Neural-network predictions for materials that may not exist

Formula	Space group	Functional	Formation energy [eV/atom]
CrOsTi2	I4/mmm, No. 139	ML-r2SCAN	-0.39
Mn3SiO8	Pmc2_1, No. 26	ML-r²SCAN+U	-2.08